Neural-network predictions for materials that may not exist (not first-principles results)

With ML-HSE06 with spin–orbit coupling, we obtain for the MgZnO (Mg fraction 0.1875)/InAlN (In fraction 0.1875) heterojunction grown on Al₀.₁₈₇₅Ga₀.₈₁₂₅N(101̄0) (remark: this method failed a lab check) a conduction-band edge of the second layer above that of the first layer of 0.36 eV.
With ML-HSE06 with spin–orbit coupling, we obtain for the GaAs/AlAsP (P fraction 0.0625) heterojunction grown on Zn₀.₀₃Cd₀.₉₇S(001) (remark: this method failed a lab check) a conduction-band edge of the second layer above that of the first layer of 0.28 eV.
With ML-HSE06 with spin–orbit coupling, we obtain for Hg0.375Cd0.625S/ZnS0.25Se0.0625Te0.6875 on MgSe0.875Te0.125(001) (remark: this method failed a lab check) a conduction-band edge of the second layer above that of the first layer of 1.28 eV.
Calculations on the SiGe (Ge fraction 0.4375)/SiGe (Ge fraction 0.21875) heterojunction grown on GaAs(001) with ML-HSE06 with spin–orbit coupling (remark: this method failed a lab check) yield a conduction-band edge of the second layer above that of the first layer of -0.19 eV.
Calculations on the AlGaAs (Al fraction 0.4375)/AlAsP (P fraction 0.125) heterojunction grown on GaAs(110) with ML-HSE06 with spin–orbit coupling (remark: this method failed a lab check) yield a conduction-band edge of the second layer above that of the first layer of -0.30 eV.
With ML-HSE06 with spin–orbit coupling, we obtain for the Si₀.₄₆₈₇₅Ge₀.₅Sn₀.₀₃₁₂₅/AlAsSb (Sb fraction 0.125) heterojunction grown on GaP(001) (remark: this method failed a lab check) a conduction-band edge of the second layer above that of the first layer of -0.24 eV.
Calculations on the InGaAs (In fraction 0.125)/AlAsP (P fraction 0.4375) heterojunction grown on GaAs(001) with ML-HSE06 with spin–orbit coupling (remark: this method failed a lab check) yield a conduction-band edge of the second layer above that of the first layer of 0.04 eV.
With ML-HSE06 with spin–orbit coupling, we obtain for the AlP/In₀.₁₈₇₅Al₀.₂₅Ga₀.₅₆₂₅As₀.₉₃₇₅Sb₀.₀₆₂₅ heterojunction grown on GaAs₀.₆₂₅P₀.₃₇₅(001) (remark: this method failed a lab check) a conduction-band edge of the second layer above that of the first layer of 0.45 eV.
Calculations on In0.625Ga0.375Sb/In0.6875Ga0.3125As on GaSb(001) with ML-HSE06 with spin–orbit coupling (remark: this method failed a lab check) yield a conduction-band edge of the second layer above that of the first layer of -0.73 eV.
With ML-HSE06 with spin–orbit coupling, we obtain for the AlAsSb (Sb fraction 0.1875)/In₀.₅Al₀.₂₅Ga₀.₂₅As₀.₂₅P₀.₇₅ heterojunction grown on GaAs(001) (remark: this method failed a lab check) a conduction-band edge of the second layer above that of the first layer of 0.14 eV.
With ML-HSE06 with spin–orbit coupling, we obtain for Zn0.625Mg0.375S0.9375Te0.0625/Al0.875Ga0.125As on InP(001) (remark: this method failed a lab check) a conduction-band edge of the second layer above that of the first layer of 0.05 eV.
Calculations on InP/Hg0.5625Zn0.4375Se on MgS0.1875Se0.8125(001) with ML-HSE06 with spin–orbit coupling (remark: this method failed a lab check) yield a conduction-band edge of the second layer above that of the first layer of -0.72 eV.
With ML-HSE06 with spin–orbit coupling, we obtain for the InGaAs (In fraction 0.5625)/GaSb heterojunction grown on AlAs₀.₂₅Sb₀.₇₅(001) (remark: this method failed a lab check) a conduction-band edge of the second layer above that of the first layer of 0.87 eV.
Calculations on the InGaAs (In fraction 0.1875)/GaPSb (Sb fraction 0.5) heterojunction grown on GaAs(001) with ML-HSE06 with spin–orbit coupling (remark: this method failed a lab check) yield a conduction-band edge of the second layer above that of the first layer of 0.53 eV.
With ML-HSE06 with spin–orbit coupling, we obtain for In0.8125Ga0.1875As0.3125P0.6875/Al0.75Ga0.25As0.875P0.125 on In0.6875Al0.3125As(110) (remark: this method failed a lab check) a conduction-band edge of the second layer above that of the first layer of 0.50 eV.
Calculations on the AlN/In₀.₁₂₅Al₀.₇₅Ga₀.₁₂₅As heterojunction grown on In₀.₀₆₂₅Al₀.₉₃₇₅N(0001) with ML-HSE06 with spin–orbit coupling (remark: this method failed a lab check) yield a conduction-band edge of the second layer above that of the first layer of -0.98 eV.
Calculations on the GaSb/In₀.₂₅Al₀.₃₇₅Ga₀.₃₇₅Sb heterojunction grown on In₀.₁₂₅Al₀.₈₇₅Sb(001) with ML-HSE06 with spin–orbit coupling (remark: this method failed a lab check) yield a conduction-band edge of the second layer above that of the first layer of 0.33 eV.
With ML-HSE06 with spin–orbit coupling, we obtain for the InGaAs (In fraction 0.1875)/AlAsSb (Sb fraction 0.25) heterojunction grown on GaAs(001) (remark: this method failed a lab check) a conduction-band edge of the second layer above that of the first layer of 0.23 eV.
Calculations on InAs0.875Sb0.125/Ge on AlAs0.625Sb0.375(001) with ML-HSE06 with spin–orbit coupling (remark: this method failed a lab check) yield a conduction-band edge of the second layer above that of the first layer of 0.32 eV.
With ML-HSE06 with spin–orbit coupling, we obtain for In0.375Ga0.625N/Mg0.1875Zn0.8125O on ZnO(10−10) (remark: this method failed a lab check) a conduction-band edge of the second layer above that of the first layer of 0.75 eV.
Calculations on In0.125Al0.875P/Al0.25Ga0.75As0.0625P0.9375 on AlAs0.625P0.375(001) with ML-HSE06 with spin–orbit coupling (remark: this method failed a lab check) yield a conduction-band edge of the second layer above that of the first layer of 0.22 eV.
With ML-HSE06 with spin–orbit coupling, we obtain for the GaAs/In₀.₂₅Ga₀.₇₅As₀.₈₁₂₅P₀.₁₈₇₅ heterojunction grown on GaAs(110) (remark: this method failed a lab check) a conduction-band edge of the second layer above that of the first layer of -0.09 eV.
Calculations on the In₀.₁₂₅Ga₀.₈₇₅As₀.₆₂₅Sb₀.₃₇₅/InGaAs (In fraction 0.8125) heterojunction grown on InAs(001) with ML-HSE06 with spin–orbit coupling (remark: this method failed a lab check) yield a conduction-band edge of the second layer above that of the first layer of -0.31 eV.
Calculations on the GaAsP (P fraction 0.5)/GaAsSb (Sb fraction 0.1875) heterojunction grown on GaP(001) with ML-HSE06 with spin–orbit coupling (remark: this method failed a lab check) yield a conduction-band edge of the second layer above that of the first layer of -0.21 eV.